Machine-learning estimates, not calculations

Q: What does ML-estimated HSE06 give for Be on Si's site next to interstitial Na in alpha-quartz SiO2 [P3221]?
A: The binding energy (energy cost of separating the pair) for neutral defects is 7.16 eV.

Task: estimate the ML-predicted r²SCAN result for interstitial Pt (Pt_i) diffusion in zinc-blende BN (net charge 0).
Answer: migration barrier 1.47 eV

Task: estimate the ML-predicted HSE06 result for Ga_Ge–As_Ge in rutile GeO2.
Answer: binding energy (energy cost of separating the pair) for neutral defects 3.97 eV

Q: What does estimated HSE06 give for Y_Hf–Ni_Hf in monoclinic HfO2 [P21/c, No. 14]?
A: The binding energy (energy cost of separating the pair) for Fermi energy at the conduction band edge is -0.45 eV.

Task: estimate the estimated HSE06 result for Si on Zr's site next to interstitial K in monoclinic ZrO2 [P21/c].
Answer: binding energy (energy cost of separating the pair) for Fermi level at the host's own trapped hole's level 0.2 eV

Task: estimate the surrogate HSE06 result for Mn_i–F_Si in 4H-SiC (remark: shallow levels aren't counted).
Answer: transition level ε(+/0) measured from the VBM 1.35 eV

Q: What does ML-estimated HSE06 give for S migration by the interstitial mechanism in YF3 [Pnma] (orthorhombic, charge -2)?
A: The migration barrier is 1.14 eV.

Task: estimate the surrogate HSE06 result for Zr_Ga–Br_N in wurtzite GaN [P63mc, No. 186].
Answer: binding energy (energy cost of separating the pair) for Fermi energy at the valence band edge -1.03 eV

Task: estimate the surrogate r²SCAN result for interstitial As (As_i) diffusion in wurtzite BeO (triply positive).
Answer: migration barrier 2.21 eV

Task: estimate the estimated HSE06 result for a complex of a C interstitial defect and a substitutional vanadium impurity in diamond cubic Si (remark: shallow levels aren't counted).
Answer: transition level ε(0/-) measured from the VBM 0.79 eV

Task: estimate the surrogate HSE06 result for Nb migration by the vacancy mechanism in Al2O3 [C2/m] (θ-phase, on Al's site, paired with a vacancy of Al, charge -1).
Answer: migration barrier 2.79 eV

Q: What does surrogate HSE06 give for Zr_Si–W_Hf in hafnon (HfSiO4) (remark: shallow levels aren't counted)?
A: The transition level ε(-/2-) measured from the VBM is 6.1 eV.